Machine-learning estimates, not calculations

We ran surrogate r²SCAN+rVV10 on SiTe2(0001) on a SnS2(0001) substrate (remark: this method failed a lab check: work of separation) and found that its separation work is 0.3 J/m^2.
We ran surrogate r²SCAN+rVV10 on ThN(111) on a ZrSi(001) substrate and found that its separation work is 2.69 J/m^2.
We ran surrogate r²SCAN+rVV10 on Ir2Si(001) on a SrHg(100) substrate and found that its separation work is 2.86 J/m^2.
When Cr(100) on a SrPd2(111) substrate is calculated with surrogate r²SCAN+rVV10, the separation work is 2.03 J/m^2.
We ran surrogate r²SCAN+rVV10 on LaMg3(100) on a Pd7Se4(100) substrate and found that its separation work is 3.36 J/m^2.
When MgPd(100) on a Pt(111) substrate is calculated with surrogate r²SCAN+rVV10, the separation work is 3.72 J/m^2.
When Ta(110) on a BeS(100) substrate is calculated with surrogate r²SCAN+rVV10 (remark: this method failed a lab check: work of separation), the separation work is 2.07 J/m^2.
When Fe3C(010) on an YPt2(111) substrate is calculated with surrogate r²SCAN+rVV10, the separation work is 3.85 J/m^2.
When MgCu2(100) on a Ba2ZrS4(001) substrate is calculated with surrogate r²SCAN+rVV10 (remark: this method failed a lab check: work of separation), the separation work is 1.39 J/m^2.
When Pm-3m SrHg(110) on C2/m Pt3Si(110) is calculated with surrogate r²SCAN+rVV10, the separation work is 2.59 J/m^2.
When Ba3SnO(110) on a HfC(100) substrate is calculated with surrogate r²SCAN+rVV10, the separation work is 0.75 J/m^2.
We ran surrogate r²SCAN+rVV10 on CsCl(100) on a ZnGa2O4(100) substrate and found that its separation work is 1.04 J/m^2.
When tetragonal PbTiO3(210) on a Rb2Te(110) substrate is calculated with surrogate r²SCAN+rVV10, the separation work is 0.83 J/m^2.
When CuAl2(101) on a hexagonal YSi2(10-10) substrate is calculated with surrogate r²SCAN+rVV10, the separation work is 2.02 J/m^2.
We ran surrogate r²SCAN+rVV10 on TiTc(100) on a HfSe3(10-1) substrate (remark: this method failed a lab check: work of separation) and found that its separation work is 3.04 J/m^2.
We ran surrogate r²SCAN+rVV10 on Al(110) on a Rh(111) substrate and found that its separation work is 4.58 J/m^2.
We ran surrogate r²SCAN+rVV10 on Y3Ge5(011) on a SiS2(110) substrate (remark: this method failed a lab check: work of separation) and found that its separation work is 0.46 J/m^2.
When Fd-3m YPt2(111) on C2/m NbSb2(10-1) is calculated with surrogate r²SCAN+rVV10, the separation work is 2.43 J/m^2.
When HoHg(100) on a NdB3O6(10-1) substrate is calculated with surrogate r²SCAN+rVV10 (remark: this method failed a lab check: work of separation), the separation work is 1.79 J/m^2.
We ran surrogate r²SCAN+rVV10 on Co2FeAl(100) on a Po(100) substrate and found that its separation work is 2.24 J/m^2.
When AlP(111)A on a Dy2O2Te(101) substrate is calculated with surrogate r²SCAN+rVV10, the separation work is 1.36 J/m^2.
When SiGe(110) on a CaTiO3(001) substrate is calculated with surrogate r²SCAN+rVV10, the separation work is 1.78 J/m^2.
When cubic C(111) on a Sr4P2O(101) substrate is calculated with surrogate r²SCAN+rVV10, the separation work is 0.64 J/m^2.
We ran surrogate r²SCAN+rVV10 on P-3m1 SiTe2(0001) on Cmcm TaB(111) and found that its separation work is 1.79 J/m^2.
When LuPd(110) on a SnS(100) substrate is calculated with surrogate r²SCAN+rVV10 (remark: this method failed a lab check: work of separation), the separation work is 1.4 J/m^2.
We ran surrogate r²SCAN+rVV10 on Pnma ZrPtGe(100) on I4/mmm HfH2(112) and found that its separation work is 2.79 J/m^2.
When SrTl(111) on a Pt3Si(11-1) substrate is calculated with surrogate r²SCAN+rVV10, the separation work is 2.56 J/m^2.
We ran surrogate r²SCAN+rVV10 on BaSi2O5(100) on a Bi2O2Se(101) substrate and found that its separation work is 0.45 J/m^2.
When a Pb(111)/VC(110) stack is calculated with surrogate r²SCAN+rVV10 (remark: this method has passed no lab check, and failed one on pairs that react), the ideal work of separation (W_sep) is 1.96 J/m^2.
We ran surrogate r²SCAN+rVV10 on Li(110) on ZrO2(110) (polar orthorhombic hafnia structure) (remark: this method failed a lab check: a work of adhesion's change between two substrates) and found that its ideal work of separation (W_sep) is 1.53 J/m^2.
We ran surrogate r²SCAN+rVV10 on CuGaSe2(110) on an AlSb(110) substrate and found that its separation work is 0.51 J/m^2.
When YPt2(111) on a KH(100) substrate is calculated with surrogate r²SCAN+rVV10 (remark: this method failed a lab check: work of separation), the separation work is 1.03 J/m^2.